Output of a DFT surrogate for materials that may not exist.

[ML-r2SCAN meta-GGA] tetragonal As1 Ge2 Hf2 Se1 (P4mm): formation enthalpy = -0.87 eV atom⁻¹
[an ML model of the study of adsorption in HSE06 (starting from r2SCAN's structures)] Fe2CCl (R-3m), (0001) surface: E_ads(H) from HSE06 = 0.01 eV
[an ML model of the study of adsorption in HSE06 (starting from r2SCAN+rVV10's structures)] rhombohedral tin bismuth arsenide (SnBiAs₂) (R3̄m), (011̄5) face: E_ads(H) from HSE06 = 0.14 eV
[ML-r2SCAN meta-GGA] a-(Ti₀.₆Si₀.₂₆Ge₀.₁₄)O₂ (remark: a learned potential made the glass): zero-frequency dielectric constant = 13.1
[ML-r2SCAN with HSE06's shift] a-Se-Te-Ti (13 at.% Te and 5 at.% Ti, balance Se) (remark: a learned potential made the glass; this method failed a lab check): predicted Tauc gap = 1.12 eV
[ML-r2SCAN meta-GGA] solid solution of phosphorus in nickel at a temperature of 650 K: Gibbs free energy of grain boundary segregation = -1.03 eV
[ML-r2SCAN meta-GGA] orthorhombic As2 Li1 Na1 O7 Zn1 (C222₁): hole effective mass = 4.8 m₀
[ML-r2SCAN+rVV10 with HSE06 band edges] interface between Bi (0001) and ZnAl₂O₄ (001): E_c − E_F at the interface = 2.68 eV
[ML-HSE06+D3] triclinic C₂₈H₂₆O₄Cl₈Ga₁₄ (P1̄): predicted VBM–CBM gap = 3.84 eV
[ML-r2SCAN with HSE06 band edges] interface between TiRu and diamond (110) (remark: this method failed a lab check): E_c − E_F at the interface = 4.35 eV
[an ML model of a learned potential] a-Si-Sr-Al-O (cation ratio Si:Sr:Al = 72:20:8): volumetric mass density = 2.74 g/cm3
[ML-r2SCAN with HSE06 band edges] CaZn3O4 (Cm), Ni on Zn's site (remark: further charges may be stable): ε(1+/0) − E_v = 1.47 eV
[ML-r2SCAN with HSE06 band edges] cubic ordered Mg₀.₇₅Zn₀.₂₅S (P4̄3m), Li_{Zn} (remark: further charges may be stable): ε(0/1−) − E_v = 1.11 eV
[ML-r2SCAN+rVV10 on a learned potential's paths] Ho5GaS4 (I4/m), Ho migration by the vacancy mechanism, path: the easiest: barrier height for migration = 2.17 eV
[an ML model of a dielectric-dependent hybrid + spin-orbit coupling] LaSc₀.₅Lu₀.₅O₃–SrSnO₃ heterointerface (substrate: KSbO₃(001)) (remark: this method failed a lab check): barrier height for electrons going from the first layer to the second layer = -2.73 eV
[ML-r2SCAN+rVV10 with HSE06 band edges] 1L-SnS₂ supported on HfTe₂ (remark: this method failed a lab check): E_c − E_F at the interface = 0.26 eV
[ML-r2SCAN meta-GGA] AlNbO4 (C2/c), at 300 K: κ_L (isotopically pure) = 8.5 W/mK
[ML-r2SCAN meta-GGA] CaCuSiS4·H2S (Cc), at 300 K: κ_L (isotopically pure) = 1.17 W/mK
[ML-r2SCAN+rVV10 with HSE06 band edges] interface between Sb (0001) and HfSiO₄ (100): E_c − E_F at the interface = 2.67 eV
[ML-r2SCAN+rVV10] interface between CuZn (110) and Ti-terminated Ti₂SC (0001) (remark: this method failed a lab check): interfacial work of separation = 3.92 J m⁻²
[ML-r2SCAN+rVV10] 1L-WSi₂N₄ supported on As (0001): work per unit area to rigidly separate the interface = 0.27 J m⁻²
[ML-r2SCAN meta-GGA] cubic lanthanum zirconium scandium nitride (LaZr₄Sc₃N₄) (Fm3̄m): electron-phonon resistivity at 300 K = 44.9 micro-ohm cm
[ML-r2SCAN+rVV10] rhombohedral gallium sulfide (Ga₂S₃) (R3̄c), (101̄4) face: valence band maximum below the vacuum level = 6.57 eV
[ML-r2SCAN meta-GGA] orthorhombic intermetallic Ag₄Pd (Immm): formation enthalpy = -0.04 eV atom⁻¹